Machine-learning estimates, not calculations

When Ru-terminated caesium chloride-type RuSi (111) with a CuZn (110) overlayer is calculated with ML-predicted r²SCAN+rVV10 (remark: this method has passed no lab check, and failed one on pairs that react), the work of separation is 3 J/m².
We ran ML-predicted r²SCAN+rVV10 on TiAl (001)/InGaN2 (010) [wurtzite (10-10)] (remark: this method failed a lab check: work of separation) and found that its work of separation is 3.7 J/m².
We ran ML-predicted r²SCAN+rVV10 on R-3m PdCoO2(0001) on Pnma TiSi(210) and found that its work of separation is 4.8 J/m².
We ran ML-predicted r²SCAN+rVV10 on NdPt2 (110)/InAs (110) (remark: this method failed a lab check: work of separation) and found that its work of separation is 1.8 J/m².